Surrogate-model predictions for possibly hypothetical materials (not simulated directly).

amorphous Ge–As–Se (10 at.% Ge, 40 at.% As and 50 at.% Se) by ML-r²SCAN+D3 (remark: a learned potential made the glass) => estimated gap without tail states 1.65 eV